Output of a DFT surrogate (not first-principles results).

* MnNa2Se2 in Ibam, orthorhombic: ML-r²SCAN (remark: without LO-TO splitting) top zone-centre optical mode 249 cm^-1
* As2K5P3Rb10 in P21, monoclinic: ML-r²SCAN (remark: without LO-TO splitting) top zone-centre optical mode 212 cm^-1
* PtAu2Al6 in P-3m1: ML-r²SCAN (remark: without LO-TO splitting) top zone-centre optical mode 308 cm^-1
* AuF6O3Ru2 in P-6m2, hexagonal: ML-r²SCAN (remark: without LO-TO splitting) top zone-centre optical mode 816 cm^-1
* NiRb6S4 in P63mc, hexagonal: ML-r²SCAN (remark: without LO-TO splitting) top zone-centre optical mode 273 cm^-1
* Li2O12SrV4 in Cmc21, orthorhombic: ML-r²SCAN (remark: without LO-TO splitting) top zone-centre optical mode 1028 cm^-1
* Cs4TiSiAs4 in I222: ML-r2SCAN+rVV10 (remark: without LO-TO splitting) top zone-centre optical mode 422 cm^-1
* CaPd3In2 in P63/mmc: ML-r²SCAN (remark: without LO-TO splitting) top zone-centre optical mode 201 cm^-1
* Sc2BrF5 in P4/mmm: ML-r²SCAN (remark: without LO-TO splitting) top zone-centre optical mode 577 cm^-1
* In2O12P3Sc in P63/m, hexagonal: ML-r²SCAN (remark: without LO-TO splitting) top zone-centre optical mode 1212 cm^-1
* BaCuMoO8Se in C2/c, monoclinic: ML-r²SCAN (remark: without LO-TO splitting) top zone-centre optical mode 857 cm^-1
* BaPRbS4 in Pnma, orthorhombic: ML-r2SCAN+rVV10 (remark: without LO-TO splitting) top zone-centre optical mode 581 cm^-1